Surrogate-model predictions

formula	method	remark	work of separation [J m⁻²]
P-421c Pd4S(100) on P-3m1 SnSe2(0001)	ML-r²SCAN+rVV10	this method failed a lab check: work of separation	1.56
TbMg (100) grown on Rb₂O (110)	ML-r²SCAN+rVV10	this method failed a lab check: work of separation	1.37
BaO₂H₂ (001) grown on La₂SiO₅ (100)	ML-r²SCAN+rVV10	-	1.48
Tl (0001) on orthorhombic perovskite-type NaTaO₃ (010)	ML-r²SCAN+rVV10	this method failed a lab check: a work of adhesion's change between two substrates	0.47
Ir(001) on RuB2(210) (ruthenium diboride structure)	ML-r²SCAN+rVV10	this method has passed no lab check, and failed one on pairs that react	4.6
LaZn (100) grown on VIr₃ (110)	ML-r²SCAN+rVV10	-	4.48
Pt₂B (0001) grown on BaAg₅ (0001)	ML-r²SCAN+rVV10	-	2.8
Li (110) grown on hexagonal GaN (10-10)	ML-r²SCAN+rVV10	this method failed a lab check: work of separation	1.82
Sn (100) on valentinite-type Sb₂O₃ (100)	ML-r²SCAN+rVV10	this method failed a lab check: a work of adhesion's change between two substrates	0.23
Fm-3m ScSe(100) on Pm-3m ZrIr3(100)	ML-r²SCAN+rVV10	-	3.34
W₂C (101) grown on Zr₂N₂S (0001)	ML-r²SCAN+rVV10	this method failed a lab check: work of separation	3.17
P63/mmc Be(0001) on Pnma YF3(101)	ML-r²SCAN+rVV10	this method failed a lab check: work of separation	0.42
ZrSi₂ (001) grown on Li₂PdO₂ (001)	ML-r²SCAN+rVV10	this method failed a lab check: work of separation	0.97
Y₂C (0001) grown on CoSi₂ (110)	ML-r²SCAN+rVV10	-	3.18
LaZn (100) grown on SiTe₂ (01-11)	ML-r²SCAN+rVV10	-	2.46
HoTl (100) grown on InAs (110)	ML-r²SCAN+rVV10	this method failed a lab check: work of separation	1.99
WB (001) grown on Bi₂Te₃ (0001)	ML-r²SCAN+rVV10	this method failed a lab check: work of separation	0.78
Cd (0001) on anti-CdI2-type Ta₂C (01−11)	ML-r²SCAN+rVV10	this method has passed no lab check, and failed one on pairs that react	2.03
CuS₂ (100) grown on NbRh₃ (100)	ML-r²SCAN+rVV10	-	3.12
Aem2 Bi2TeO5(100) on I-4 ZnIn2Se4(100)	ML-r²SCAN+rVV10	-	0.23
Ti₆Ge₅ (011) grown on RbNdSe₂ (0001)	ML-r²SCAN+rVV10	this method failed a lab check: work of separation	0.38
Mg₂Si (110) grown on Rb₂ZnCl₄ (010)	ML-r²SCAN+rVV10	-	0.62
SmRh (110) grown on TaN (10-11) (P-6m2)	ML-r²SCAN+rVV10	-	3.5
CdZnTe₂ (001) [zincblende (100)] grown on CuPN₂ (101)	ML-r²SCAN+rVV10	-	1.29
ScPt (110) grown on CaMg₂Bi₂ (0001)	ML-r²SCAN+rVV10	this method failed a lab check: work of separation	1.44
MoP (0001) grown on RbLuO₂ (10-14)	ML-r²SCAN+rVV10	this method failed a lab check: work of separation	1.02
YP (100) grown on ZrSi (010)	ML-r²SCAN+rVV10	-	1.2
Pm-3m NiAl(110) on Fm-3m BaF2(110)	ML-r²SCAN+rVV10	this method failed a lab check: work of separation	0.47
I-42d CuAlTe2(110) on Fm-3m Li2Se(110)	ML-r²SCAN+rVV10	-	0.92
Al(111) on WO2(100) (tugarinovite structure)	ML-r²SCAN+rVV10	this method has passed no lab check, and failed one on pairs that react	1.7
CsHgF₃ (100) grown on Ca₄Al₆O₁₃ (100)	ML-r²SCAN+rVV10	-	1.76
cubic C (111) grown on Xe (100)	ML-r²SCAN+rVV10	-	0.31